crystal  method  remark  Young's modulus (Y) [GPa]
amorphous Hf48Nb44Si8 oxide  ML-r2SCAN+rVV10  a learned potential made the glass  100
non-crystalline Ti0.61Si0.24Bi0.15Ox  ML-r2SCAN+rVV10  a learned potential made the glass  89